Surrogate-model predictions

[ML-HSE06] α-Al2O3 (space group R-3c), arsenic substituting for aluminum next to calcium substituting for aluminum: binding energy (attraction positive) for As_Al(-2) + Ca_Al(-1) → As_Al–Ca_Al(-3) = -0.49 eV
[estimated HSE06] bixbyite In2O3 (space group Ia-3), Be_In-Hf_In complex: binding energy (positive if they attract) (Be_In(-1) + Hf_In(+1) → Be_In–Hf_In(0)) = 0.52 eV
[ML-estimated HSE06] rutile TiO2 (space group P42/mnm), Mg on the Ti sublattice and a single Be atom replacing Ti side by side: charge-conserving binding energy for Be_Ti(-2) + Mg_Ti(-2) → Be_Ti–Mg_Ti(-4) = -0.16 eV
[surrogate HSE06] germanium, Li_i interstitial next to interstitial Na: energy gain upon Li_i(+1) + Na_i(+1) + 2 e⁻ → Li_i–Na_i(0) = 0.05 eV
[ML-predicted HSE06] wurtzite GaN (space group P63mc), Lu on Ga's site next to interstitial C: energy lowering upon pairing, Lu_Ga(0) + C_i(-1) → Lu_Ga–C_i(-1) = 0.59 eV
[ML-HSE06] monoclinic HfO2, complex of Nb in place of one Hf atom and interstitial Cr: energy released by the reaction Nb_Hf(-1) + Cr_i(-1) → Nb_Hf–Cr_i(-2) = 0.26 eV
[surrogate HSE06] alpha-quartz SiO2 (space group P3221), substitutional N on the O site paired with the Y-on-Si substitution at nearest-neighbour distance: energy released by the reaction N_O(0) + Y_Si(-1) → N_O–Y_Si(-1) = 0.08 eV
[ML-estimated HSE06] periclase (MgO), single Cl interstitial immediately neighbouring the Te_O substitutional defect: binding energy (positive if they attract) (between neutral defects) = 0.51 eV
[estimated HSE06] beta-Ga2O3 (space group C2/m), Hf atom occupying a Ga site beside Fe at a Ga site: pair binding energy (Fe_Ga(-1) + Hf_Ga(+1) → Fe_Ga–Hf_Ga(0)) = 0.61 eV
[ML-estimated HSE06] 4H-SiC, O substituting for C paired with Ti at a site normally held by C at nearest-neighbour distance: binding energy (Fermi level at the valence band's top) = -0.49 eV
[estimated HSE06] diamond, nearest-neighbour pair of F on the C sublattice and the S-on-C substitution: neutral complex dissociation energy = 6.99 eV
[surrogate HSE06] silicon-I, Cu interstitial neighboring the vanadium interstitial: binding energy (positive if they attract) (between neutral defects) = 0.93 eV
[ML-estimated HSE06] zincite (ZnO), N on the O site paired with a Mn_i interstitial: binding energy for E_F pinned at the valence band's top = 0.24 eV
[ML-predicted HSE06] monoclinic ZrO2 (space group P21/c), Ga on Zr's site next to interstitial Zr: binding energy of the 0 complex = 1.39 eV
[ML-predicted HSE06] zinc-blende InP, extra, interstitial Mn atom beside a vacant In site: pair binding energy (v_In(0) + Mn_i(+1) → v_In–Mn_i(+1)) = 2.01 eV
[ML-estimated HSE06] InGaZnO4 (space group P2/m), B_Zn-O_i pair, an ordered alloy: fixed-charge binding energy (q = -1) = 1.81 eV
[ML-estimated HSE06] zinc-blende GaAs, O at an interstitial site directly beside Si at a site normally held by As: binding energy (positive if they attract) (Fermi level at mid-gap) = 0.37 eV
[ML-predicted HSE06] bulk hexagonal BN, Re on B's site next to interstitial H: pair binding energy at total charge +3 = -1.2 eV
[ML-predicted HSE06] wurtzite BeO, Te_O substitution next to a Ti atom occupying a Be site: energy lowering upon pairing, Te_O(0) + Ti_Be(-2) → Te_O–Ti_Be(-2) = 2.1 eV
[estimated HSE06] bixbyite Sc2O3, B_Sc substitution paired with a Cu_Sc substitution: complex binding energy, B_Sc(-1) + Cu_Sc(-2) → B_Sc–Cu_Sc(-3) = 0.26 eV
[ML-estimated HSE06] β-Si3N4, C on Si's site next to interstitial Fe: E_B (neutral) = 1.79 eV
[ML-predicted HSE06] wurtzite AlN, Y on the Al sublattice and S on the N sublattice on neighbouring sites: binding energy evaluated at the conduction band's bottom = 0.17 eV
[surrogate HSE06] 2H-MoS2, 1NN complex of one Ga atom in place of a host Mo atom with the F_S substitutional defect: complex binding energy, F_S(0) + Ga_Mo(-1) → F_S–Ga_Mo(-1) = 1.53 eV
[estimated HSE06] SiGe, ordered as zinc blende (the real alloy is random), nearest-neighbor pair of P at a Si site and B on the Si site: binding energy when E_F lies at the valence band's top = 0.28 eV
[surrogate HSE06] HfZrO4 (space group Pc), substitutional Na on the Zr site immediately neighbouring the S_O substitutional defect, an ordered alloy: binding energy (positive if they attract) (Na_Zr(-1) + S_O(+4) → Na_Zr–S_O(+3)) = 3.93 eV
[ML-predicted HSE06] antiferrodistortive SrTiO3, single Ga atom replacing Ti and one Co atom in an interstitial position on neighbouring sites: fixed-charge binding energy for Ga_Ti(0) + Co_i(+3) → Ga_Ti–Co_i(+3) = 0.46 eV
[ML-HSE06] bulk 2H-WSe2, Lu substituting for W adjacent to one H atom in an interstitial position: binding energy at E_F = the conduction band's bottom = 0.86 eV
[ML-estimated HSE06] hafnon, HfSiO4, Mg replacing a Hf atom beside Be in place of one Hf atom: energy released by the reaction Be_Hf(+1) + Mg_Hf(0) → Be_Hf–Mg_Hf(+1) = 1.2 eV